Estimates, from a fitted model

# ML-estimated high-frequency dielectric constant; ML-estimated ΔH_f [eV atom⁻¹]
Al0.64In0.13Ga0.23N0.95O0.05, 4.47, -1.3
tetragonal KSi3 (I4/mcm, No. 140), 10.7, -0.06
Al0.544Sn0.096In0.13Ga0.23N, 4.71, -1.0
Ge3(InO3)4, 3.56, -1.9
BaCo2.01Ru3.99O11, 9.5, -1.5
trigonal Te0.97Se0.03 (P3_121, No. 152), 25.0, -0.02
PbCr2S4, 10.0, -0.79
NaRhSe2, 10.1, -0.78
Pb0.97Sn0.03S, 18.1, -0.50
Zn0.92Mn0.08Te, 7.4, -0.58
orthorhombic Na2NiSe2 (Ibam, No. 72), 5.9, -0.9
CdH2, 5.2, 0.17
La0.9Y0.1N, 9.5, -1.6
Cs3Ca2Bi2Cl13, 3.04, -1.9
Cr1.02O0.1S1.9, 11.9, -0.8
YReSeO8, 3.40, -1.9
Sr0.8Ni0.2Ga2O4, 3.21, -2.4
Ca6La2Eu3Sb6P2, 10.9, -1.3
Co2O3, 8.2, -1.3
Nd2CaO4, 4.19, -3.6
Nd2Ga2Tl2Te7, 9.9, -0.9
Ca11Ga14O32, 3.14, -2.7
RbNbGeO5, 3.62, -2.4
Y0.95Eu0.05VO4, 3.93, -3.2